## junction between BaxCa1−xZrO3 (x = 0.5) and strontium titanate, strained to La0.5Bi0.5In0.5Y0.5O3 (001)
an ML model of a dielectric-dependent hybrid + SOC results
remark: this method failed a lab check
conduction band offset of the second layer with respect to the first layer: -1.5 eV

## orthorhombic Al3 La2 Pd1 Si2 Y1 (010) surface (Amm2, no. 38)
ML-r²SCAN results
vacuum work function: 2.9 eV

## tetragonal Mg1 Mn1 O2 (P42/mnm, no. 136)
ML-GGA-PBEsol results
estimated energy gap: 0.8 eV

## hexagonal Ba1 Bi3 Li3 Sr2 (P63/mcm, no. 193)
ML-HSE06 with spin-orbit coupling where it matters, over all directions results
electron effective mass m*: 0.4 m0

## a-Y0.7B0.3O1.5 gate dielectric on silicon
ML-r2SCAN with hybrid band edges results
remark: a learned potential made the glass; this method failed a lab check
conduction band offset (insulator relative to the semiconductor): 2.1 eV

## film of Ca2AsI(10-14) [R-3m] on PdP2O6(010) [Pmna]
ML-r2SCAN+rVV10 results
remark: this method failed a lab check
ideal work of separation (W_sep): 1.0 J/m²

## film of MgO2H2(0001) [P-3m1] on copper cadmium germanium selenide (001) [I-42m]
ML-r2SCAN+rVV10 results
remark: this method failed a lab check
ideal work of separation (W_sep): 0.4 J/m²

## ScCoNiSi3 (I4/mmm)
ML-r²SCAN results
bulk elastic modulus: 161 GPa

## monoclinic C6H14F2OsN2O4 (C2/c, no. 15)
ML-HSE results
estimated energy gap: 3.7 eV

## β-Al1.25Ga0.75O3/β-Al1.5In0.5O3 on β-Al0.25Ga1.75O3(001)
an ML model of a dielectric-dependent hybrid + SOC results
remark: this method failed a lab check
valence band offset of the first layer with respect to the second layer: 0.0 eV

## cubic Pt7 Y1 (Fm-3m, no. 225)
ML-r²SCAN results
ΔE_f: -0.5 eV atom⁻¹

## La0.57Ba0.43O1.28 glass
ML-r2SCAN+rVV10 results
remark: a learned potential made the glass
Young's modulus E: 51 GPa

## triclinic C2H6Cl3O2Ta (P-1, no. 2)
ML-r2SCAN+rVV10 results
m_h*: 10 m0

## triclinic Mg3 N6 Ti2 V1 (P-1, no. 2)
ML-r²SCAN results
electron effective mass m*: 1.2 m0

## hexagonal La1 Pd2 Zn3 (P6/mmm, no. 191)
ML-r²SCAN results
unscreened plasma frequency: 5.5 eV

## amorphous Te66La29Ga5 oxide
ML-r2SCAN+rVV10 results
remark: a learned potential made the glass
formation energy E_f: -1.9 eV atom⁻¹

## iridium ditelluride/1L-SnO contact
ML-r2SCAN+rVV10 with HSE06 band edges results
remark: this method failed a lab check
barrier height Φ_Bn: 2.3 eV

## monoclinic Bi1 K1 Se1 Te1 (P21/c, no. 14)
ML-r2SCAN+rVV10 results
shear modulus of elasticity: 16 GPa

## Td-WTe2/1L-α-In2Se3 (octahedral indium down) contact
ML-r2SCAN+rVV10 with HSE06 band edges results
remark: this method failed a lab check
barrier height Φ_Bn: -0.2 eV

## hafnium silicon oxynitride glass (Si/(Hf+Si) = 0.15, N/(N+O) = 0.32)
ML-r²SCAN results
remark: a learned potential made the glass
static dielectric constant: 20

## cubic Ca2 In7 La9 Rh3 (F-43m, no. 216)
ML-r²SCAN results
estimated energy gap: 0.0 eV

## Ge0.3Si0.41Se0.29 glass
ML-r2SCAN with HSE06's shift results
remark: a learned potential made the glass; this method failed a lab check
estimated Tauc-plot optical bandgap: 1.1 eV

## Zr0.49Y0.17B0.34 glass
ML-r²SCAN results
remark: a learned potential made the glass
density: 5.6 g/cm3

## orthorhombic Pt4 Si1 (Ccce, no. 68)
ML-r²SCAN results
unscreened plasma frequency: 5.4 eV